A fitted model's guesses for real and hypothetical materials (not first-principles results):

1. In-doped Rh at 900 K: ML-r²SCAN segregation free energy at grain boundaries (ΔF$_{seg}$) -0.51 eV
2. Rh-doped Ti at 750 K: ML-r²SCAN segregation free energy at grain boundaries (ΔF$_{seg}$) -0.51 eV
3. Os in Ta at 650 K: ML-r²SCAN segregation free energy at grain boundaries (ΔF$_{seg}$) -0.37 eV
4. Sr in hcp Co at 600 K: ML-r²SCAN segregation free energy at grain boundaries (ΔF$_{seg}$) -1.86 eV